ML-r2SCAN gives Zr15WO32 [P1] (at 300 K) a lattice thermal conductivity in 100 nm grains of 4.4 W/(m K).

ML-r2SCAN predicts that Y3GaN [Pm-3m] has an elastic constant (C12) of 40 GPa.

ML-r2SCAN+rVV10, against HSE06's band edges gives a silicon-for-phosphorus substitution in In2GaAlP4 [#7] a defect's deepest level, from the nearer band edge of 0.379 eV.

ML-r2SCAN shifted to the HSE06 gap predicts that LiH3F4 [#167] has a refractive index at 589 nm (across c) of 1.36.

ML-r2SCAN predicts that RhNbO4 [I-4] has a largest clamped film e31f of 0.70 C/m².

ML-r2SCAN+U gives a (331)-oriented manganese monoxide surface [#225] a tensile surface stress averaged over directions of 2.41 N/m.

ML-r2SCAN gives Ba5RuZn2 [#55] a states at Fermi level of 0.72 per eV per atom.

ML-r2SCAN+rVV10 gives Li2CuTaTe4 [#111] a cohesive energy with spin-orbit coupling of 3.60 eV/atom.

ML-r2SCAN+U gives orthorhombic perovskite dysprosium cobaltite a Debye temperature of the mean phonon frequency of 726 K.

ML-r2SCAN gives Ti5Ag5Sn2Ir2 [#5] an interband ε2 (0.75 eV) of 35.7.

ML-r2SCAN predicts that InGa4Sn [#191] has a rms Fermi velocity of 11.7 ×10⁵ m/s.

ML-r2SCAN gives Li9BSe3S3 [#4] an elastic constant (C44) of 20.1 GPa.